These notes report only estimates from a machine-learned model of what the named methods would give, not calculations or measurements. Some random noise has been added.

Q: What is the ML-r2SCAN+rVV10 film-substrate work of separation (including relaxation, with the impurity remaining on the surface where it is more stable) for RuO2 (110) (rutile structure) covered first with 0.33 ML of hydrogen and then with Pt (111) (remark: this method has passed no lab check, and failed one on pairs that react)? A: 1.3 J/m2.
Applied to the K (110)/TiC (110) (rock salt structure) junction incorporating hydrogen impurities at 5.0e14 cm⁻² (remark: this method has passed no lab check, and failed one on pairs that react), ML-r2SCAN+rVV10 gives the relaxed work of separation (cost per unit area of detaching the film, with the impurity on the more favourable face) as 1.06 J/m2.
Applied to an interface holding a sheet density of 3.0e14 carbon atoms per cm² between In (101) and N-terminated TaN (0001) (tungsten carbide structure) (remark: this method has passed no lab check, and failed one on pairs that react), ML-r2SCAN+rVV10 gives the interfacial work of separation (both surfaces relaxed, impurity retained by the one that binds it more strongly) as 2.38 J/m2.
At the ML-r²SCAN level, the relaxed interfacial work of separation for Nb (110) on LiF (110) (rock salt structure) with sulfur at 3.0 atoms per nm² trapped beneath the film (remark: not checked against measurements) is about 0.67 J/m2.
